Machine-learning estimates, not calculations

With ML-estimated DFT (r2SCAN), we obtain for vacancy-mediated Pd diffusion on the C sublattice in rock-salt TaC a migration barrier of 4.06 eV.
Calculations on vacancy-mediated F diffusion on the Se sublattice in zinc-blende ZnSe (q = +3) with ML-hybrid DFT (HSE06) yield a migration barrier of 1.58 eV.